Estimates from a network trained on simulations (not first-principles results):

With ML-r2SCAN, we obtain for the (001) facet of Pd7InAs2 in I4/mmm a work function of 4.9 eV.